Surrogate-model predictions

formula  symmetry  system  method  remark  result
monoclinic ZrO2  -  P-on-O substitution and the O monovacancy on neighbouring sites  estimated HSE06  -  binding energy (positive if they attract) (P_O(+6) + v_O(+2) → P_O–v_O(+8)) -1.21 eV
zinc-blende GaP  F-43m  Cu-on-Ga substitution as a nearest neighbour of Be occupying one Ga site  ML-predicted HSE06  -  binding energy (positive if they attract) (Fermi level at the valence band's top) 0.17 eV
o-HfO2  Pca21  Te_O-W_Hf complex  ML-HSE06  shallow levels aren't counted  E(+1/0) − E_VBM 3.5 eV
sphalerite ZnSe  -  Co_i defect next to a single Zn vacancy  surrogate HSE06  shallow levels aren't counted  ε(+1/0) − E_V 0.17 eV